Learned estimates of DFT results for real and hypothetical materials:

[ML-r2SCAN+U shifted to the HSE06 gap] CrNb3(PO4)6 [R3]: refractive-index anisotropy at 589 nm = 0.0125
[ML-r2SCAN+U] rhombohedral gallium ruthenium fluoride GaRuF6 [R-3]: theoretical minimum κL = 1.09 W/(m K)
[ML-DFT (r2SCAN)] orthorhombic zirconium nickel silicide Zr4Ni3Si [Pmm2]: interband part of Im ε(ω) at a photon energy of 1 eV = 42.8
[ML-DFT (r2SCAN)] monoclinic Sr4Ag2SbSe2F3 [Pm]: total intensity of the IR-active modes = 2887 km/mol
[ML-DFT (r2SCAN)] tetragonal strontium barium titanium nitride SrBaTi2N4 [P4mm]: maximum ωLO(Γ) = 834 cm^-1
[ML-DFT (r2SCAN)] cubic ScPdAuTa intermetallic [F-43m]: shear sound velocity = 1.55 km/s
[ML-r2SCAN+U shifted to the HSE06 gap] KCdMoF6 [P-31c]: refractive index perpendicular to the c axis at 589 nm = 1.52
[ML-r2SCAN+rVV10 shifted to the HSE06 gap] hexagonal NiAs2F8 [P6_3mc]: Abbe no. = 51.8
[ML-DFT (r2SCAN)] GaRh6Al5 [Immm]: unscreened Drude ħω_p = 4.59 eV
[ML-r2SCAN+rVV10] Nb3Au (100) on ZrMo2 (100): shortest distance across the interface = 2.62 Å
[ML-DFT (r2SCAN)] orthorhombic calcium thulium selenide CaTm2Se4 [Pnma]: maximum ωLO(Γ) = 243 cm^-1
[ML-r2SCAN+rVV10] K6CdP2Te [R-3m]: ΔE(VB1–VB2) = 0.001 eV
[ML-DFT (r2SCAN)] orthorhombic PMnAl2 [Cmcm]: largest intraband plasma frequency = 3.11 eV
[ML-DFT (r2SCAN)] Ni12GeSb3 [P4/mmm]: interband part of Im ε(ω) at a photon energy of 0.5 eV = 29.6
[ML-r2SCAN+U and HSE06] monoclinic TiCF7 [P2_1]: maximum polar LO phonon wavenumber = 1386 cm^-1
[ML-DFT (r2SCAN)] triclinic Ba3LiAgPd4F24 [P-1]: atomisation energy per atom = 3.80 eV/atom
[ML-r2SCAN+U] orthorhombic ordered Hf0.5Ti0.5O2 [Pmma]: theoretical density = 7.09 g/cm3
[ML-DFT (r2SCAN)] monoclinic Mn2Ni2Ir5 intermetallic [C2/m]: degree of spin polarisation at the Fermi energy = 3 %
[ML-r2SCAN shifted to the HSE06 gap] hexagonal NdB3N4 [P-62c]: α_direct at λ = 589 nm = 0.0 per μm
[ML-DFT (r2SCAN)] monoclinic bismuth niobium nickel selenide BiNbNiSe3 [P2_1/m]: average phonon frequency = 148 cm^-1
[ML-DFT (r2SCAN)] orthorhombic strontium titanium nickel silicide SrTiNi2Si4 [Amm2] (remark: probably metallic, and in good metals electrons carry most of the heat): theoretical minimum κL = 1.21 W/(m K)
[ML-hybrid DFT (HSE06)] rhombohedral cadmium iodide CdI2 [R-3m]: index of refraction (n) = 2.15
[ML-r2SCAN shifted to the HSE06 gap+SOC] rhombohedral K4MgBi2 intermetallic [R-3m]: n(589 nm) = 3.06
[ML-DFT (r2SCAN)] tetragonal lanthanum zirconium antimonide LaZrSb [I4/mmm]: lowest principal unscreened plasma frequency = 2.03 eV
[ML-DFT (r2SCAN)] MgIn14Ga [Amm2]: cohesive energy including spin-orbit coupling = 2.21 eV/atom
[ML-r2SCAN+rVV10] rhombohedral La4GeAs4 [R3], temperature: 300 K: frequency at which the normalised accumulated lattice thermal conductivity reaches 50% = 40.6 cm^-1
[ML-DFT (r2SCAN)] orthorhombic Cu2ZnSiTe2Cs2 (010) surface [Fmm2], from the bulk band edges: E_vac − E_CBM = 1.27 eV
[ML-DFT (r2SCAN)] monoclinic La2Ir2Be intermetallic [C2/c]: theoretical density = 10.7 g/cm3
[ML-r2SCAN with HSE06 band edges] monoclinic BaTe4O9 [C2/c], Li interstitial, defect formation energy minimized over growth conditions (remark: further charges may be stable): E_form at the VBM (q = 0) = 2.08 eV
[ML-DFT (r2SCAN)] MnFeTi3 [Cmcm]: maximum sphere-projected spin moment = 2.05 Bohr magnetons
[ML-DFT (r2SCAN)] monoclinic strontium niobium aluminum silicide Sr2Nb2Al2Si [C2/m]: elastic tensor component C33 = 90 GPa
[ML-DFT (r2SCAN)] Pt7Sb3 [C2/m]: C_abs/V of a small sphere in water (400–700 nm) = 11.8 μm²/μm³